Surrogate-model predictions

Compound	Symmetry	Case	Theory	Complex binding energy (positive = bound) for neutral pair from neutral constituents [eV]
cubic boron arsenide	F4̄3m	arsenic vacancy defect complexed with interstitial sodium	ML-DFT-HSE06	2.43